These calculated values have been blurred a little, so none is exact

With approximate r2SCAN, we obtain for B migration by the interstitial mechanism in CaF2 (Fm-3m) (fluorite-type, charge +3) (remark: 1 of the search's elastic bands or relaxations gave no result, which could hide a lower path) a 3D migration energy barrier Em of 0.7 eV.